Estimated by a model fitted to DFT

At the ML-HSE06 level, a complex of a tin atom occupying a silicon site and a chromium atom at an interstitial site in beta-Si3N4 (remark: shallow levels aren't counted) shows a transition level above valence band (-1/-2) of 4.95 eV.
At the ML-HSE level, Si at a substitutional site next to interstitial vanadium in C (carbon) (space group Fd$\bar{3}$m) shows a pair binding energy (> 0 is attractive) for Fermi energy at the valence band edge of 0.28 eV.
At the ML-estimated HSE06 level, the Cu_Si-N_O complex in alpha-quartz SiO2 (space group P3221) (remark: shallow levels aren't counted) shows a thermodynamic charge transition level (-1/-2) from the valence band of 4.5 eV.
According to ML-predicted HSE06, Ta substituting for Hf paired with the Mn interstitial at nearest-neighbour distance in baddeleyite-type HfO2 (remark: shallow levels aren't counted) has an energy of the +2/+1 transition above the valence band top of 3.18 eV.
At the surrogate HSE06 level, C on Al's site next to Sc on Al's site in alpha-Al2O3 (remark: shallow levels aren't counted) shows a ε(-3/-4) above the valence band maximum of 6.72 eV.
According to surrogate HSE06, Sn substituting for B beside C in place of one B atom in hexagonal BN (remark: shallow levels aren't counted) has a transition level above valence band (-1/-2) of 5.16 eV.
According to ML-HSE06, Ba on Zr's site next to N on O's site in monoclinic ZrO2 (space group P21/c) has a binding energy of the +2 complex of 2.72 eV.
According to ML-r2SCAN, interstitial Sc diffusion in HfZrO4 (space group Pc) (ordered ferroelectric, charge +3) has an energy barrier for diffusion (excluding formation) of 2.23 eV.
According to surrogate HSE06, the Al_Si-Be_C pair in 4H-SiC (remark: shallow levels aren't counted) has a (+1/0) level measured from the valence band maximum of 0.4 eV.
According to ML-HSE06, an interstitial O atom and the H interstitial side by side in wurtzite GaN (space group P63mc) has a charge-neutral pair binding energy of 1.61 eV.
According to surrogate HSE06, a Li_i interstitial beside interstitial H in wurtzite ZnO has an energy released by the reaction H_i(+1) + Li_i(+1) + 2 e⁻ → H_i–Li_i(0) of -0.32 eV.
According to estimated HSE06, Si occupying one O site directly beside an interstitial H atom in anatase TiO2 (space group I41/amd) has an energy lowering upon pairing, Si_O(+6) + H_i(+1) → Si_O–H_i(+7) of -0.17 eV.
According to ML-estimated HSE06, one Ga atom in place of a host P atom adjacent to the B_In substitutional defect in zinc-blende InP (space group F-43m) has a binding energy for E_F pinned at the conduction band's bottom of 0.35 eV.
At the ML-r2SCAN level, the Sn_Ti-V_Ti pair in rock-salt TiC shows an energy barrier for diffusion (excluding formation) of 5.28 eV.
At the ML-predicted HSE06 level, a single In atom replacing Ga with Ni at an interstitial site as its nearest neighbour in β-Ga2O3 shows an energy gain upon In_Ga(0) + Ni_i(+2) → In_Ga–Ni_i(+2) of -0.04 eV.
According to estimated HSE06, C at a Si site next to an extra, interstitial Co atom in diamond cubic Si (space group Fd-3m) has a binding energy (positive if they attract) (between neutral defects) of 0.08 eV.
At the surrogate r2SCAN level, Zr(i)^0 in AlAs (space group F-43m) (zinc-blende) shows an activation energy for migration of 1.79 eV.
According to ML-predicted HSE06, Bi interstitial [+5] in SnO2 (space group P42/mnm) (rutile) has a long-range migration barrier of 1.71 eV.
At the ML-estimated r2SCAN level, indium migration by the vacancy mechanism in TaC (space group Fm-3m) (rock-salt, on Ta's site, paired with a vacancy of Ta) shows an activation energy for migration of 5.05 eV.
According to estimated HSE06, Se on the O sublattice directly beside substitutional Hf on the La site in hexagonal La2O3 (space group P-3m1) has a binding energy in the neutral charge state of 0.71 eV.
According to ML-r2SCAN, P(i), q = +5 in bixbyite Y2O3 has a kinetic barrier to long-range diffusion of 2.52 eV.
At the ML-predicted HSE06 level, F at an interstitial site immediately neighbouring Ta at a site normally held by Zr in zircon (ZrSiO4) shows a binding energy (positive if they attract) (Ta_Zr(+1) + F_i(+1) → Ta_Zr–F_i(+2)) of -0.44 eV.
At the surrogate HSE06 level, Mn on Al's site next to interstitial H in wurtzite AlN (space group P63mc) shows a binding energy for E_F pinned at the valence band's top of -1.01 eV.
At the ML-predicted HSE06 level, a nearest-neighbor pair of a Sc atom occupying an In site and substitutional Cd on the Ga sublattice in InGaZnO4 (space group P2/m) (an ordered alloy) (remark: shallow levels aren't counted) shows a transition level below conduction band (+1/0) of 2.81 eV.
At the surrogate HSE06 level, a single As atom replacing Sr in the first coordination shell of Re occupying one Sr site in tetragonal SrTiO3 (space group I4/mcm) shows a binding energy of the pair in charge state 0 of 0.71 eV.
According to ML-predicted HSE06 hybrid DFT, a defect pair of tin substituting for gallium and an interstitial vanadium atom in gallium monoarsenide (GaAs) has a binding energy for Sn_Ga^{•} + vanadium_i^{•} → (Sn_Ga–vanadium_i)^{••} (energy cost of separating the pair) of -0.24 eV.
According to ML-r2SCAN, migration of interstitial F in Sc2O3 (space group Ia-3) (bixbyite, charge +1) has a migration barrier of 2.16 eV.
At the ML-predicted HSE06 level, a Cr_i interstitial beside an Al atom occupying a Ge site in quartz-type GeO2 (remark: shallow levels aren't counted) shows a transition level above valence band (0/-1) of 5.01 eV.